Surrogate-model predictions

{"compound": "CoCr₂O₄(100) covered by hexagonal CuAlO₂(101̄0)", "method": "ML-r²SCAN+rVV10", "work of separation [J/m²]": 1.39}